Machine-learning estimates (not simulated directly)

When Rb₂Sc(HPO₃)₂Cl (P3m1, trigonal) is calculated with ML-DFT (r2SCAN), the average LO phonon energy is 43.9 meV.
We ran ML-DFT (r2SCAN) on CsTa(AsO4)2 (C2/m) and found that its average LO phonon energy is 53.7 meV.
We ran ML-DFT (r2SCAN) on GaAlTeSe6 (P42nm) and found that its average LO phonon energy is 25.6 meV.
We ran ML-DFT (r2SCAN) on Cd₂MgS₃ (Imm2, orthorhombic) and found that its average LO phonon energy is 39.2 meV.
We ran ML-DFT (r2SCAN) on CaLaAgO₃ (P2₁/m, monoclinic) and found that its average LO phonon energy is 52.4 meV.
When BaMg2(LuO3)2 (P-1) is calculated with ML-DFT (r2SCAN), the average LO phonon energy is 55.4 meV.
When LaPbSBr₂F (Cc, monoclinic) is calculated with ML-r2SCAN+rVV10 and r2SCAN, the average LO phonon energy is 24.9 meV.
We ran ML-r2SCAN+rVV10 and r2SCAN on GaGePS (P3m1, trigonal) and found that its average LO phonon energy is 40.6 meV.